# Values estimated by a neural network (not simulated directly)

NiGeSc₂O₆ (0001) [#148], from the bulk band edges by ML-HSE06 → ionization potential 6.40 eV